Zr2Pt2Au (P4/mbm)
functional: ML-DFT-r2SCAN
predicted VBM–CBM gap: 0.00 eV

V3Ge (100) on a perovskite CaSnO3 (010) substrate
functional: ML-r²SCAN+rVV10
remark: this method failed a lab check
separation work: 3.65 J/m²

glassy Sb0.55S0.19Se0.18Ga0.08
functional: ML-r²SCAN+D3
remark: a learned potential made the glass
predicted band gap excluding tail states: 1.18 eV

interface between HfIr3 and 4H-SiC (0001)
functional: ML-DFT-r2SCAN
interfacial energy σ: 1.32 J/m²

triclinic C12H18O2S (P-1)
functional: ML-DFT-HSE06
predicted VBM–CBM gap: 4.90 eV

glassy silicon strontium oxynitride (Si0.9Sr0.1O1.335N0.377)
functional: ML-DFT-HSE06
remark: a learned potential made the glass
predicted band gap Eg including band-tail states: 4.57 eV

orthorhombic BaAg6Sn6 (Immm)
functional: ML-DFT-r2SCAN
ħω_p: 4.51 eV

CaMg8Ru3 (P-31m)
functional: ML-DFT-r2SCAN
bulk modulus B: 65 GPa